# Surrogate-model predictions for known or invented materials (not first-principles results)

Al0.625Ga0.375As–In0.375Al0.625As0.25P0.75 heterointerface, pseudomorphic on InP(001)
functional: ML-HSE06+SOC
remark: this method failed a lab check
conduction band offset E_c(In0.375Al0.625As0.25P0.75) − E_c(Al0.625Ga0.375As): -0.1 eV

In0.6875Al0.3125P–In0.375Al0.4375Ga0.1875As0.4375Sb0.5625 heterointerface, pseudomorphic on GaSb(110)
functional: ML-HSE06+SOC
remark: this method failed a lab check
conduction band offset E_c(In0.375Al0.4375Ga0.1875As0.4375Sb0.5625) − E_c(In0.6875Al0.3125P): 0.4 eV

Zn0.1875Mg0.8125Se–ZnS0.4375Te0.5625 heterointerface, pseudomorphic on In0.3125Ga0.6875As(110)
functional: ML-HSE06+SOC
remark: this method failed a lab check
conduction band offset E_c(ZnS0.4375Te0.5625) − E_c(Zn0.1875Mg0.8125Se): -0.1 eV

In0.125Ga0.875Sb–In0.6875Ga0.3125As heterointerface, pseudomorphic on InP(001)
functional: ML-HSE06+SOC
remark: this method failed a lab check
conduction band offset E_c(In0.6875Ga0.3125As) − E_c(In0.125Ga0.875Sb): -0.9 eV

Hg0.3125Mg0.6875S0.625Te0.375/In0.9375Al0.0625As0.9375Sb0.0625 on GaSb(001)
functional: ML-HSE06+SOC
remark: this method failed a lab check
conduction band offset E_c(In0.9375Al0.0625As0.9375Sb0.0625) − E_c(Hg0.3125Mg0.6875S0.625Te0.375): -0.6 eV

InAs0.125P0.875/In0.9375Ga0.0625As0.5P0.5 on InP(001)
functional: ML-HSE06+SOC
remark: this method failed a lab check
conduction band offset E_c(In0.9375Ga0.0625As0.5P0.5) − E_c(InAs0.125P0.875): -0.2 eV

In0.3125Ga0.6875As–Hg0.25Mg0.75S0.3125Se0.6875 heterointerface, pseudomorphic on InP(110)
functional: ML-HSE06+SOC
remark: this method failed a lab check
conduction band offset E_c(Hg0.25Mg0.75S0.3125Se0.6875) − E_c(In0.3125Ga0.6875As): 0.4 eV

Al0.125Ga0.875As0.5625Sb0.4375/In0.375Ga0.625As0.9375P0.0625 on GaSb(110)
functional: ML-HSE06+SOC
remark: this method failed a lab check
conduction band offset E_c(In0.375Ga0.625As0.9375P0.0625) − E_c(Al0.125Ga0.875As0.5625Sb0.4375): -0.4 eV

Al0.0625Ga0.9375As0.5Sb0.5–Hg0.25Mg0.75Se heterointerface, pseudomorphic on GaAs(001)
functional: ML-HSE06+SOC
remark: this method failed a lab check
conduction band offset E_c(Hg0.25Mg0.75Se) − E_c(Al0.0625Ga0.9375As0.5Sb0.5): -0.5 eV

InSb0.3125P0.6875–In0.1875Al0.8125As0.5625P0.4375 heterointerface, pseudomorphic on GaP(001)
functional: ML-HSE06+SOC
remark: this method failed a lab check
conduction band offset E_c(In0.1875Al0.8125As0.5625P0.4375) − E_c(InSb0.3125P0.6875): 0.3 eV

AlP0.8125Sb0.1875–GaP0.5625Sb0.4375 heterointerface, pseudomorphic on GaAs(110)
functional: ML-HSE06+SOC
remark: this method failed a lab check
conduction band offset E_c(GaP0.5625Sb0.4375) − E_c(AlP0.8125Sb0.1875): 0.4 eV

AlAs–In0.8125Al0.0625Ga0.125P heterointerface, pseudomorphic on GaAs0.125P0.875(001)
functional: ML-HSE06+SOC
remark: this method failed a lab check
conduction band offset E_c(In0.8125Al0.0625Ga0.125P) − E_c(AlAs): 0.1 eV

InAs/In0.5625Ga0.4375As on AlAs0.125P0.875(001)
functional: ML-HSE06+SOC
remark: this method failed a lab check
conduction band offset E_c(In0.5625Ga0.4375As) − E_c(InAs): 0.3 eV

In0.9375Ga0.0625As–In0.25Al0.0625Ga0.6875Sb heterointerface, pseudomorphic on InP0.625Sb0.375(001)
functional: ML-HSE06+SOC
remark: this method failed a lab check
conduction band offset E_c(In0.25Al0.0625Ga0.6875Sb) − E_c(In0.9375Ga0.0625As): 0.9 eV

In0.25Ga0.75As–InP heterointerface, pseudomorphic on GaAs(001)
functional: ML-HSE06+SOC
remark: this method failed a lab check
conduction band offset E_c(InP) − E_c(In0.25Ga0.75As): 0.1 eV

Si–AlAs0.375P0.625 heterointerface, pseudomorphic on GaAs(001)
functional: ML-HSE06+SOC
remark: this method failed a lab check
conduction band offset E_c(AlAs0.375P0.625) − E_c(Si): 0.4 eV